These notes report only estimates from a machine-learned model of what the named methods would give, not calculations or measurements. Some random noise has been added.

What does ML-estimated hybrid DFT (HSE06) give for the binding energy Eb (positive = bound) for neutral defects of a vacancy of Al next to Re on Al's site in zinc-blende AlAs (F-43m)? about 1.1 eV.
Next is the As-S pair (As_Ge–Sᵢ) in diamond-cubic germanium (Fd3̄m), where ML-estimated hybrid DFT (HSE06) puts the binding energy E_b (energy cost of separating the pair) for neutral defects at 0.6 eV.
The separation energy per unit area (after relaxation, impurity kept on the side that minimizes the energy) obtained with ML-estimated DFT (r2SCAN) for an overlayer of Re(0001) on PdSi(011) with 8.9 O atoms per square nanometre at the buried interface (remark: not checked against measurements) is 1.0 J/m^2.
For H on O's site next to La on Mg's site in MgO (Fm-3m), the binding energy E<sub>b</sub> for neutral pair from neutral constituents (positive means attraction) expected from ML-estimated hybrid DFT (HSE06) is about 3.2 eV.
ML-estimated r2SCAN+rVV10 | NiAl(110) in contact with rock salt-type TaN(110) across an interface containing 3.7e14 Cl atoms per square centimetre (remark: this method has passed no lab check, and failed one on pairs that react) | separation energy per unit area (after relaxation, impurity kept on the side that minimizes the energy) | 0.49 J/m^2
Next is the Au interstitial adjacent to Sb incorporated on the O sublattice (Au(i)–Sb(O)) in quartz (silica) (P3_221), where ML-estimated hybrid DFT (HSE06) puts the binding energy Eb for neutral defects (positive if bound) at 1.11 eV.
The ML-estimated hybrid DFT (HSE06) functional places the binding energy Eb (energy cost of separating the pair) for neutral pair from neutral constituents for interstitial Co next to interstitial Zr in alpha-quartz GeO2 (P3121) at 0.77 eV.
At the ML-estimated DFT (r2SCAN) level, the interface segregation energy (referenced to the dopant inside the semiconductor, negative if the best interface site attracts it) for the Au_i defect sitting between the Yb3Ge5 film and the Ge(001) surface (remark: an idealized interface) is -3.32 eV.
If you need the relaxed separation work (lower of the values for leaving the impurity on the film or on the substrate) for a layer of Rh(111) on a substrate of LiGaO2(010) with 10.0 F atoms per square nanometre sandwiched between them (remark: this method failed a lab check: a work of adhesion's change between two substrates), ML-estimated r2SCAN+rVV10 gives 1.5 J/m^2.
For reference, the ML-estimated hybrid DFT (HSE06) binding energy (positive if they attract) (between neutral defects) for a complex of substitutional phosphorus and a chromium interstitial in Ge is 0.78 eV.
The ML-estimated DFT (r2SCAN) prediction for the solute segregation energy (energy with the dopant at its preferred interface site less that with it in the semiconductor) of a single Ag interstitial at the interface of Ge(111) with an overlayer of W (remark: an idealized interface) is -2.1 eV.
